Surrogate-model predictions

Formula; Functional; Remark; Work of separation [J/m²]
orthorhombic SrSnO3(001) grown on cubic RbCl(110); ML-r2SCAN+rVV10; -; 0.56
bcc Mo(100) grown on tetragonal FeGa3(001); ML-r2SCAN+rVV10; this method failed a lab check: work of separation; 4.02
tetragonal Hf3Ge(110) grown on cubic Si(110); ML-r2SCAN+rVV10; this method failed a lab check: work of separation; 3.93
P4/mmm MnPd(001) on P4/nmm SrTiN2(001); ML-r2SCAN+rVV10; this method failed a lab check: work of separation; 1.68
hexagonal Li3As(10-10) grown on orthorhombic Sn2S3(001); ML-r2SCAN+rVV10; -; 0.62
cubic Mo3Ge(110) grown on hexagonal Re(10-11); ML-r2SCAN+rVV10; -; 5.49
P63/mmc Os(10-10) on Fm-3m NaCl(100); ML-r2SCAN+rVV10; this method failed a lab check: work of separation; 0.46
tetragonal Ta2B(101) grown on orthorhombic ZrGe2(001); ML-r2SCAN+rVV10; -; 3.44
cubic ZrN(100) grown on cubic LaSn3(100); ML-r2SCAN+rVV10; -; 2.03
tetragonal Mn2Au(001) grown on rhombohedral Ni3C(10-14); ML-r2SCAN+rVV10; -; 3.96
Fm-3m Rh(110) on Pm-3n V3Sb(100); ML-r2SCAN+rVV10; -; 5.72
Pm-3m LaPb3(100) on Pm-3m LaSn3(100); ML-r2SCAN+rVV10; -; 1.77